compound & symmetry & system & method & remark & result \\
\hline
amorphous Si26Mg19Se55 & - & - & ML-r2SCAN+rVV10 & a learned potential made the glass & energy of formation -0.72 eV per atom \\
RaAs8 & P-1 & interstitial H, in the growth that favours it most & ML-r2SCAN with HSE06 band edges & further charges may be stable & formation energy (E$_F$ = E$_g$/2) 1.27 eV \\
F-43m CdTe(110) on P4/mmm ZrIn(101) & - & - & ML-r2SCAN+rVV10 & this method failed a lab check & work per unit area to separate the interface into two free surfaces 1.26 J/m2 \\
KNb$_{0.75}$Sb$_{0.25}$O$_3$/K$_{0.5}$Na$_{0.5}$NbO$_3$ interface on a (001) SrTiO$_3$ substrate & - & - & an ML model of a dielectric-dependent hybrid with spin–orbit coupling & this method failed a lab check & E$_v$(KNb$_{0.75}$Sb$_{0.25}$O$_3$) - E$_v$(K$_{0.5}$Na$_{0.5}$NbO$_3$) -0.28 eV \\
NbC (100) contact to 1L PdSe$_2$ & - & - & ML-r2SCAN+rVV10 with HSE06 band edges & this method failed a lab check & electron barrier height 0.72 eV \\
amorphous Se$_{61}$Sb$_{39}$ & - & - & ML-r2SCAN+rVV10 & a learned potential made the glass & material density 5.20 g/cm^3 \\
Sr$_2$SiSeTe$_3$ & Ama2, No. 40 & - & ML-r2SCAN+rVV10 & without LO-TO splitting & highest optical phonon frequency at Γ 384 cm-1 \\
Mo$_2$WO$_6$ & P321, No. 150 & (10$\bar{1}$0) slab & ML-r2SCAN & - & surface energy σ 1.57 J/m2 \\
BiAuPtBaSb & P2$_1$/m, No. 11 & - & ML-r2SCAN+rVV10 & - & G 26.0 GPa \\
GdCu4P2 & R-3m & (10-17) surface & ML-RPBE & - & E$_{ads}$ of OH (RPBE) -1.03 eV \\
ordered Ta$_{1.5}$Nb$_{0.5}$Ni & Cmmm, No. 65 & (010) slab & ML-PBEsol & - & surface energy σ 2.63 J/m2 \\
RaGe$_4$O$_9$ & P321, No. 150 & hydrogen interstitial, in the growth limit that most favours this defect & ML-r2SCAN with HSE06 band edges & further charges may be stable & formation energy (E$_F$ = E$_g$/2) 0.11 eV \\